Estimates, from a fitted model

Columns: ML-estimated volume per atom V₀ [Å³]; ML-estimated bulk modulus [GPa]
Yb3Co29Si4B10 | 10.42, 211
LaNb2B2 | 16.19, 132
DyPtSb | 23.2, 118
Ba2V2Ge4O15 | 14.21, 71
SrNiTe2O7 | 13.20, 91
NaNdAl4O8 | 12.17, 113
P21/c C3O5Ag5F | 13.87, 47.4
Ba2Fe0.02Cr0.98O4 | 16.89, 66